# Neural-network predictions for real and hypothetical materials

When RbYP4O12 (P21, No. 4) is calculated with ML-DFT (r2SCAN), the max. longitudinal piezo coefficient e is 0.30 C/m2. When ordered CuGa0.5Al0.5SeS (P1, No. 1) is calculated with ML-DFT (r2SCAN), the max. longitudinal piezo coefficient e is 0.10 C/m2.